Neural-network predictions for real and hypothetical materials.

Formula & Symmetry & Case & Theory & Remark & Result \\
\hline
cubic GaN & F-43m & C on the N site (C_N), growth conditions most conducive to defect formation & ML-r2SCAN with HSE06 band edges & further charges may be stable & defect formation enthalpy with the Fermi energy at midgap 2.2 eV \\
triclinic C21H15NO3 & P-1 & O vacancy defect (Vac_O), growth conditions most conducive to defect formation & ML-r2SCAN with HSE06 band edges & further charges may be stable & defect formation enthalpy with the Fermi energy at midgap 1.1 eV \\
tetragonal SrLa2In2O7 & P4_2/mnm & In vacancy defect (Vac_In), growth conditions most conducive to defect formation & ML-r2SCAN with HSE06 band edges & further charges may be stable & defect formation enthalpy with the Fermi energy at midgap 2.1 eV \\
tetragonal SrGe2As2 & P4_2mc & In on the As site (In_As), growth conditions most conducive to defect formation & ML-r2SCAN+rVV10 with HSE06 band edges & further charges may be stable & defect formation enthalpy with the Fermi energy at midgap 1.8 eV \\
hexagonal GaSb & P6_3mc & Te on the Sb site (Te_Sb), growth conditions most conducive to defect formation & ML-r2SCAN+rVV10 with HSE06 band edges & further charges may be stable & defect formation enthalpy with the Fermi energy at midgap 0.6 eV \\
tetragonal Mn2Cd2Ga10TeSe16 & P-4 & Si at an interstitial site (Si_i) & an ML model of the study of a defect (r2SCAN+rVV10, against HSE06's band edges) & further charges may be stable & defect formation energy at mid-gap under the most favorable growth conditions 2.8 eV \\
monoclinic InSb3O6 & P2_1/c & O vacancy defect (Vac_O) & an ML model of the study of a defect (r2SCAN, against HSE06's band edges) & further charges may be stable & defect formation energy at mid-gap under the most favorable growth conditions 1.1 eV \\
MgZrO3 & R3c & interstitial Cu & an ML model of the study of a defect (r2SCAN, against HSE06's band edges) & further charges may be stable & defect formation energy at mid-gap under the most favorable growth conditions 2.8 eV \\
tetragonal Na2ZnSiSe4 & I-42m & Na-on-Si antisite (Na_Si), growth conditions most conducive to defect formation & ML-r2SCAN+rVV10 with HSE06 band edges & further charges may be stable & defect formation enthalpy with the Fermi energy at midgap 1.7 eV \\
orthorhombic Cs2MgSe2 & Ibam & Ba on the Cs site (Ba_Cs) & an ML model of the study of a defect (r2SCAN, against HSE06's band edges) & further charges may be stable & defect formation energy at mid-gap under the most favorable growth conditions -0.1 eV \\
trigonal BaZrWO6 & P-31c & Ba-on-W antisite (Ba_W), growth conditions most conducive to defect formation & ML-r2SCAN with HSE06 band edges & further charges may be stable & defect formation enthalpy with the Fermi energy at midgap 5.0 eV \\
triclinic Al16P8I13Br11 & P1 & Se on the I site (Se_I) & an ML model of the study of a defect (r2SCAN+rVV10, against HSE06's band edges) & further charges may be stable & defect formation energy at mid-gap under the most favorable growth conditions 0.6 eV \\
monoclinic Ag2P3 & C2/m & S on the P site (S_P), growth conditions most conducive to defect formation & ML-r2SCAN with HSE06 band edges & further charges may be stable & defect formation enthalpy with the Fermi energy at midgap 1.0 eV \\
cubic Ca6SnO8 & Fm-3m & Sn vacancy defect (Vac_Sn), growth conditions most conducive to defect formation & ML-r2SCAN with HSE06 band edges & further charges may be stable & defect formation enthalpy with the Fermi energy at midgap 5.5 eV \\
cubic BeIn2S4 & Fd-3m & Te on the S site (Te_S) & an ML model of the study of a defect (r2SCAN, against HSE06's band edges, with one trapped carrier's self-interaction removed) & further charges may be stable & defect formation energy at mid-gap under the most favorable growth conditions 0.8 eV \\
monoclinic LaCuSe2 & P2_1/c & Ge on the Se site (Ge_Se), growth conditions most conducive to defect formation & ML-r2SCAN with HSE06 band edges & further charges may be stable & defect formation enthalpy with the Fermi energy at midgap 2.4 eV \\
rhombohedral Lu2Zr3S9 & R-3m & S vacancy defect (Vac_S), growth conditions most conducive to defect formation & ML-r2SCAN with HSE06 band edges & further charges may be stable & defect formation enthalpy with the Fermi energy at midgap 1.1 eV \\
monoclinic Co2As2O5 & C2 & Co-on-As antisite (Co_As), growth conditions most conducive to defect formation & ML-r2SCAN with HSE06 band edges & further charges may be stable & defect formation enthalpy with the Fermi energy at midgap 1.5 eV \\
monoclinic Ga4SiO8 & C2/m & Rh at an interstitial site (Rh_i) & an ML model of the study of a defect (r2SCAN, against HSE06's band edges) & further charges may be stable & defect formation energy at mid-gap under the most favorable growth conditions 2.4 eV \\
monoclinic As2MoO8 & Cm & As self-interstitial (As_i), growth conditions most conducive to defect formation & ML-r2SCAN with HSE06 band edges & further charges may be stable & defect formation enthalpy with the Fermi energy at midgap -0.1 eV \\
cubic Ga4As3P & P-43m & P-on-As antisite (P_As), growth conditions most conducive to defect formation & ML-r2SCAN with HSE06 band edges & further charges may be stable & defect formation enthalpy with the Fermi energy at midgap 0.0 eV \\
tetragonal AgCd2AlS4 & I-42m & Mn on the Cd site (Mn_Cd), growth conditions most conducive to defect formation & ML-r2SCAN with HSE06 band edges & further charges may be stable & defect formation enthalpy with the Fermi energy at midgap -0.1 eV \\
Tl3SbS3 & R3m & C on S's site, in the growth that favours it most & ML-r2SCAN+rVV10 with HSE06 band edges & further charges may be stable & defect formation enthalpy with the Fermi energy at midgap 4.0 eV \\
tetragonal BeZnSi2As4 & I-4 & Cu on the Zn site (Cu_Zn) & an ML model of the study of a defect (r2SCAN, against HSE06's band edges) & further charges may be stable & defect formation energy at mid-gap under the most favorable growth conditions 0.0 eV \\
chalcopyrite-type ZnSnSb2 & - & Ni on the Sb site (Ni_Sb), growth conditions most conducive to defect formation & ML-r2SCAN+rVV10 with HSE06 band edges & further charges may be stable & defect formation enthalpy with the Fermi energy at midgap 1.9 eV \\
tetragonal CdZnSi2P4 & I-4 & Mn on the Si site (Mn_Si) & an ML model of the study of a defect (r2SCAN, against HSE06's band edges) & further charges may be stable & defect formation energy at mid-gap under the most favorable growth conditions 1.1 eV \\
orthorhombic Ag2SO4 & Fddd & C on the O site (C_O), growth conditions most conducive to defect formation & ML-r2SCAN with HSE06 band edges & further charges may be stable & defect formation enthalpy with the Fermi energy at midgap 6.0 eV \\
BS2 & P21/c & Se on S's site, in the growth that favours it most & ML-r2SCAN+rVV10 with HSE06 band edges & further charges may be stable & defect formation enthalpy with the Fermi energy at midgap 0.0 eV \\
tetragonal CaMg3SiN4 & I4_1/a & Fe on the Mg site (Fe_Mg), growth conditions most conducive to defect formation & ML-r2SCAN with HSE06 band edges & further charges may be stable & defect formation enthalpy with the Fermi energy at midgap 0.8 eV \\
RaSr3Zr4O12 & I4mm & interstitial Rh & an ML model of the study of a defect (r2SCAN, against HSE06's band edges) & further charges may be stable & defect formation energy at mid-gap under the most favorable growth conditions 3.7 eV \\
orthorhombic Ca2Si & Pnma & Ca self-interstitial (Ca_i), growth conditions most conducive to defect formation & ML-r2SCAN with HSE06 band edges & further charges may be stable & defect formation enthalpy with the Fermi energy at midgap 2.3 eV \\
triclinic BeInAl2AsSe4 & P1 & N on the Se site (N_Se) & an ML model of the study of a defect (r2SCAN+rVV10, against HSE06's band edges, with one trapped carrier's self-interaction removed) & further charges may be stable & defect formation energy at mid-gap under the most favorable growth conditions 2.0 eV \\